Surrogate-model predictions

Task: estimate the ML-predicted r2SCAN result for interstitial phosphorus (P_i) diffusion in cuprite Cu2O (1- charge state).
Answer: migration barrier 0.89 eV

Task: estimate the ML-r2SCAN result for W migration by the vacancy mechanism in NiSi in Pnma (orthorhombic, on Si's site, paired with a vacancy of Si).
Answer: migration barrier 1.83 eV

Q: What does ML-predicted HSE06 give for interstitial magnesium (Mg_i) diffusion in diamond-cubic C (neutral charge state)?
A: The migration barrier is 1.88 eV.

Q: What does ML-r2SCAN give for interstitial boron (B_i) diffusion in bulk 2H-WSe2 (1- charge state)?
A: The migration barrier is 1.27 eV.

Q: What does ML-r2SCAN give for Co migration by the interstitial mechanism in ZrO2 in P42/nmc (tetragonal, charge 0)?
A: The migration barrier is 1.38 eV.

Q: What does surrogate r2SCAN give for interstitial chromium (Cr_i) diffusion in zinc blende BN (neutral charge state)?
A: The migration barrier is 1.53 eV.

Task: estimate the surrogate r2SCAN result for interstitial gold (Au_i) diffusion in rhombohedral LiTaO3 (1+ charge state).
Answer: migration barrier 1.21 eV

Task: estimate the ML-r2SCAN result for carbon-vacancy-assisted migration of carbon-site bismuth in rock salt TaC.
Answer: migration barrier 4.39 eV

Q: What does surrogate r2SCAN give for oxygen-vacancy-assisted migration of oxygen-site carbon in rutile GeO2 (2+ charge state)?
A: The migration barrier is 2.3 eV.

Task: estimate the surrogate r2SCAN result for Ru migration by the vacancy mechanism in SiC in F-43m (3C, on C's site, paired with a vacancy of C, charge -2).
Answer: migration barrier 4.62 eV

Q: What does surrogate r2SCAN give for interstitial chromium (Cr_i) diffusion in ordered ferroelectric Hf0.5Zr0.5O2 (3+ charge state)?
A: The migration barrier is 2.61 eV.

Task: estimate the ML-r2SCAN result for nickel-vacancy-assisted migration of nickel-site scandium in fcc Ni.
Answer: migration barrier 1.34 eV

Task: estimate the surrogate HSE06 result for B migration by the interstitial mechanism in Si in Fd-3m (diamond-cubic, charge 0).
Answer: migration barrier 0.9 eV

Task: estimate the ML-predicted r2SCAN result for zinc-vacancy-assisted migration of zinc-site antimony in zinc blende ZnTe (1+ charge state).
Answer: migration barrier 1.66 eV

Q: What does ML-estimated r2SCAN give for interstitial titanium (Ti_i) diffusion in wurtzite BeO (2+ charge state)?
A: The migration barrier is 1.37 eV.

Task: estimate the estimated r2SCAN result for interstitial carbon (C_i) diffusion in zircon-type ZrSiO4 (4+ charge state).
Answer: migration barrier 1.78 eV

Q: What does estimated r2SCAN give for interstitial phosphorus (P_i) diffusion in zinc blende GaSb (1- charge state)?
A: The migration barrier is 0.76 eV.

Task: estimate the ML-r2SCAN result for nitrogen-vacancy-assisted migration of nitrogen-site antimony in WC-type TaN.
Answer: migration barrier 5.39 eV

Q: What does surrogate r2SCAN give for gallium-vacancy-assisted migration of gallium-site zirconium in wurtzite GaN (2- charge state)?
A: The migration barrier is 2.39 eV.

Task: estimate the ML-r2SCAN result for Sn migration by the interstitial mechanism in TiO2 in I41/amd (anatase, charge +2).
Answer: migration barrier 1.21 eV

Task: estimate the estimated HSE06 result for interstitial cobalt (Co_i) diffusion in rutile SnO2 (neutral charge state).
Answer: migration barrier 0.24 eV

Q: What does ML-estimated HSE06 give for interstitial ruthenium (Ru_i) diffusion in orthorhombic Si2N2O (1+ charge state)?
A: The migration barrier is 0.64 eV.

Q: What does estimated r2SCAN give for arsenic-vacancy-assisted migration of arsenic-site fluorine in zinc blende GaAs (3+ charge state)?
A: The migration barrier is 2.38 eV.

Q: What does estimated HSE06 give for As migration by the interstitial mechanism in WS2 in P63/mmc (bulk 2H, charge +1)?
A: The migration barrier is 0.78 eV.